ML-r2SCAN+rVV10 with HSE06 band edges gives AgSbF6 (100) [Ia-3] on CdP2 (100) [Pna21] a valence band discontinuity ΔE_v (positive if higher in AgSbF6) of -2.62 eV.
ML-r2SCAN+rVV10 gives a film of InBr (010) [Cmcm] on MoS2 (0001) [P63/mmc] (remark: this method failed a lab check) an ideal work of separation (W_sep) of 0.30 J m⁻².
ML-r2SCAN+rVV10 gives amorphous Si38Al33Ca29 oxide (remark: a learned potential made the glass) a density (d) of 2.75 g cm⁻³.
ML-r2SCAN meta-GGA gives RuPdP4 in P2/m, No. 10 a Drude plasma energy ħΩ_p of 2.69 eV.
ML-r2SCAN+rVV10 with HSE06 band edges predicts that a Ni3Sn4 (100) [C2/m] contact to AlGa3N4 (010) [Cm] [wurtzite (11-20)] (remark: this method failed a lab check) has an electron injection barrier of 1.62 eV.
ML-r2SCAN+rVV10 gives the Mo6AgS6 homobilayer (remark: this method failed a lab check) a work of adhesion (W_ad) of 0.379 J m⁻².
an ML model of a dielectric-dependent hybrid+SOC gives the β-(InxGa1−x)2O3 (x = 0.25)–β-Al0.75In0.5Ga0.75O3 heterointerface, coherently strained to (001)-oriented β-Sc2O3 (remark: this method failed a lab check) a valence band discontinuity ΔE_v (positive if higher in β-In0.5Ga1.5O3) of 0.02 eV.
ML-r2SCAN+rVV10 with HSE06 band edges gives SnSe monolayer in contact with As (01-12) (remark: this method failed a lab check) an electron injection barrier of 1.02 eV.
ML-r2SCAN with HSE06 band edges gives Ag on Ga's site in GaN in P63mc (in the growth that favours it most) (remark: further charges may be stable) a defect formation enthalpy with the Fermi energy at midgap of 5.67 eV.
ML-r2SCAN meta-GGA predicts that Nb6Al7O16 in I-43d, No. 220 (remark: without LO-TO splitting) has a highest optical phonon frequency at Γ of 849 1/cm.
ML-r2SCAN+U predicts that InTiCoF6 in P312 (at 300 K) has an isotopically pure κ_ph of 0.88 W/mK.
ML-r2SCAN with HSE06 band edges gives the GaAs (110)/ZrNi2Si2 interface (remark: this method failed a lab check) an electron injection barrier of 0.59 eV.